Estimated by a model fitted to DFT

Task: estimate the surrogate r2SCAN+rVV10 result for hexagonal LaZn<sub>5</sub>(0001) on a β-BeO<sub>2</sub>H<sub>2</sub>(101) substrate (remark: this method failed a lab check: work of separation).
Answer: work per unit area to separate the interface into two free surfaces 0.7 J/m²

Q: What does surrogate r2SCAN+rVV10 give for cubic CoSi<sub>2</sub>(111) on a bcc Ra(110) substrate?
A: The work per unit area to separate the interface into two free surfaces is 1.7 J/m².

Q: What does surrogate r2SCAN+rVV10 give for Cu3Au-type PaIr<sub>3</sub>(111) on a rhombohedral MgB<sub>9</sub>N(0001) substrate (remark: this method failed a lab check: work of separation)?
A: The work per unit area to separate the interface into two free surfaces is 5.3 J/m².

Task: estimate the surrogate r2SCAN+rVV10 result for hexagonal Ti(0001) on a cubic ScPtSb(110) substrate (remark: this method failed a lab check: work of separation).
Answer: work per unit area to separate the interface into two free surfaces 3.1 J/m²

Q: What does surrogate r2SCAN+rVV10 give for fluorite-type PtIn<sub>2</sub>(110) on a monoclinic V<sub>2</sub>O<sub>5</sub>(001) substrate (remark: this method failed a lab check: work of separation)?
A: The work per unit area to separate the interface into two free surfaces is 1.1 J/m².

Task: estimate the surrogate r2SCAN+rVV10 result for rhombohedral LiPb(01-12) on a tetragonal Ba<sub>3</sub>SiO<sub>5</sub>(001) substrate (remark: this method failed a lab check: work of separation).
Answer: work per unit area to separate the interface into two free surfaces 0.6 J/m²

Task: estimate the surrogate r2SCAN+rVV10 result for fluorite-type DyH<sub>2</sub>(111) on a monoclinic TaAs<sub>2</sub>(20-1) substrate.
Answer: work per unit area to separate the interface into two free surfaces 2.1 J/m²

Q: What does surrogate r2SCAN+rVV10 give for orthorhombic Cr<sub>3</sub>C<sub>2</sub>(001) on an orthorhombic LiC(101) substrate (remark: this method failed a lab check: work of separation)?
A: The work per unit area to separate the interface into two free surfaces is 2.3 J/m².

Task: estimate the surrogate r2SCAN+rVV10 result for P4/mmm FePt(101) on P63/mmc Ru(10-11).
Answer: work per unit area to separate the interface into two free surfaces 4.7 J/m²

Task: estimate the surrogate r2SCAN+rVV10 result for wurtz-stannite Cu<sub>2</sub>HgSiSe<sub>4</sub>(110) on a zircon-type TbAsO<sub>4</sub>(110) substrate.
Answer: work per unit area to separate the interface into two free surfaces 0.5 J/m²

Q: What does surrogate r2SCAN+rVV10 give for Fd-3m ZnAl2S4(100) on Fm-3m NaH(100)?
A: The work per unit area to separate the interface into two free surfaces is 0.3 J/m².

Task: estimate the surrogate r2SCAN+rVV10 result for P63/mmc WSe2(0001) on P-3m1 TiS2(0001).
Answer: work per unit area to separate the interface into two free surfaces 0.4 J/m²

Task: estimate the surrogate r2SCAN+rVV10 result for hexagonal Zr<sub>5</sub>Al<sub>3</sub>C(0001) on an orthorhombic Sr<sub>2</sub>PdO<sub>3</sub>(001) substrate (remark: this method failed a lab check: work of separation).
Answer: work per unit area to separate the interface into two free surfaces 1.8 J/m²

Q: What does surrogate r2SCAN+rVV10 give for I4/mmm Mn2Au(103) on Fm-3m CaO(100) (remark: this method failed a lab check: work of separation)?
A: The work per unit area to separate the interface into two free surfaces is 1.1 J/m².

Q: What does surrogate r2SCAN+rVV10 give for cubic NiMnSb(110) on a monoclinic CoGe(110) substrate?
A: The work per unit area to separate the interface into two free surfaces is 2.7 J/m².

Task: estimate the surrogate r2SCAN+rVV10 result for trigonal Ni<sub>2</sub>In<sub>3</sub>(10-10) on a cubic MgPd(111) substrate.
Answer: work per unit area to separate the interface into two free surfaces 2.7 J/m²

Q: What does surrogate r2SCAN+rVV10 give for I4/mmm TiAl3(001) on Pm-3m TbHg(111)?
A: The work per unit area to separate the interface into two free surfaces is 2.6 J/m².

Task: estimate the surrogate r2SCAN+rVV10 result for a Sr(001)/NbSi<sub>2</sub>(0001) stack (remark: this method has passed no lab check, and failed one on pairs that react).
Answer: reversible work per unit area to separate the interface into two free surfaces 1.8 J/m²

Task: estimate the surrogate r2SCAN+rVV10 result for cubic InP(110) on a monoclinic AlWO<sub>4</sub>(20-1) substrate.
Answer: work per unit area to separate the interface into two free surfaces 0.6 J/m²

Task: estimate the surrogate r2SCAN+rVV10 result for R-3m Bi(0001) on Fd-3m YPt2(111).
Answer: work per unit area to separate the interface into two free surfaces 1.8 J/m²

Q: What does surrogate r2SCAN+rVV10 give for cubic InP(111)B on a rhombohedral KErS<sub>2</sub>(0001) substrate?
A: The work per unit area to separate the interface into two free surfaces is 0.6 J/m².

Q: What does surrogate r2SCAN+rVV10 give for cubic LiI(100) on a cubic BaSnO<sub>3</sub>(110) substrate?
A: The work per unit area to separate the interface into two free surfaces is 0.9 J/m².

Task: estimate the surrogate r2SCAN+rVV10 result for tetragonal Ta<sub>2</sub>B(001) on a cubic BaTe(100) substrate (remark: this method failed a lab check: work of separation).
Answer: work per unit area to separate the interface into two free surfaces 1.2 J/m²

Task: estimate the surrogate r2SCAN+rVV10 result for hexagonal LaZn<sub>5</sub>(10-10) on a tetragonal WSi<sub>2</sub>(101) substrate.
Answer: work per unit area to separate the interface into two free surfaces 3.1 J/m²

Task: estimate the surrogate r2SCAN+rVV10 result for Fm-3m NiSi2(111) on Fm-3m PbSe(111) (remark: this method failed a lab check: work of separation).
Answer: work per unit area to separate the interface into two free surfaces 0.6 J/m²

Q: What does surrogate r2SCAN+rVV10 give for an Ir(001)/PtSi(210) stack (remark: this method has passed no lab check, and failed one on pairs that react)?
A: The reversible work per unit area to separate the interface into two free surfaces is 3.9 J/m².

Task: estimate the surrogate r2SCAN+rVV10 result for cubic GaAs(110) on an orthorhombic Ge<sub>2</sub>ON<sub>2</sub>(110) substrate.
Answer: work per unit area to separate the interface into two free surfaces 0.9 J/m²

Task: estimate the surrogate r2SCAN+rVV10 result for P63/mmc MnAs(10-11) on R-3 BaSnF6(11-20) (remark: this method failed a lab check: work of separation).
Answer: work per unit area to separate the interface into two free surfaces 0.6 J/m²

Q: What does surrogate r2SCAN+rVV10 give for CuAu(101) on V2C(111) (ζ-Fe2N structure) (remark: this method has passed no lab check, and failed one on pairs that react)?
A: The reversible work per unit area to separate the interface into two free surfaces is 2.9 J/m².

Task: estimate the surrogate r2SCAN+rVV10 result for cubic LaN(100) on a rhombohedral Al<sub>2</sub>O<sub>3</sub>(11-23) substrate.
Answer: work per unit area to separate the interface into two free surfaces 2.2 J/m²

Task: estimate the surrogate r2SCAN+rVV10 result for P21212 Pd7Se4(110) on P63/mmc Mg(0001).
Answer: work per unit area to separate the interface into two free surfaces 2.5 J/m²

Task: estimate the surrogate r2SCAN+rVV10 result for tetragonal SrGa<sub>4</sub>(112) on a trigonal Ag<sub>2</sub>F(10-10) substrate.
Answer: work per unit area to separate the interface into two free surfaces 1.7 J/m²